Machine-learning estimates for real and hypothetical materials (not first-principles results)

V_O in orthorhombic Ba3CaO4 (space group Amm2) (at the chemical potential limit most favorable to the defect) was studied in ML-r2SCAN with HSE06 band edges (remark: further charges may be stable), where its E_form (EF at midgap) equals -1.47 eV.

Within an ML model of the study of a defect (r2SCAN+rVV10, against HSE06's band edges), Zr_Bi in monoclinic Bi(N3)2 (space group P21/c) (remark: further charges may be stable) is found to have a formation energy of the defect with the Fermi level at mid-gap, under growth conditions that favour it of 1.03 eV.

Within ML-r2SCAN with HSE06 band edges, O_i in tetragonal GaAlAs2 (space group P-4m2) (at the chemical potential limit most favorable to the defect) (remark: further charges may be stable) is found to have an E_form (EF at midgap) of 2.70 eV.

Cl_O in rhombohedral YCuO2 (space group R-3m) (at the chemical potential limit most favorable to the defect) was studied in ML-r2SCAN with HSE06 band edges (remark: further charges may be stable), where its E_form (EF at midgap) equals 2.54 eV.

Cr_Mg in chalcopyrite MgGeSb2 was studied in an ML model of the study of a defect (r2SCAN+rVV10, against HSE06's band edges) (remark: further charges may be stable), where its formation energy of the defect with the Fermi level at mid-gap, under growth conditions that favour it equals 1.14 eV.

Within ML-r2SCAN with HSE06 band edges, Se vacancy in Li6Ca2CdSi3Se12 (space group P-1) (in the growth that favours it most) (remark: further charges may be stable) is found to have an E_form (EF at midgap) of 1.71 eV.

Within ML-r2SCAN with HSE06 band edges, V_Zn in cubic Cd3ZnSe4 (space group P-43m) (at the chemical potential limit most favorable to the defect) (remark: further charges may be stable) is found to have an E_form (EF at midgap) of 1.65 eV.

Within ML-r2SCAN+rVV10 with HSE06 band edges, Br_Se in triclinic AsTeSe (space group P1) (at the chemical potential limit most favorable to the defect) (remark: further charges may be stable) is found to have an E_form (EF at midgap) of 1.05 eV.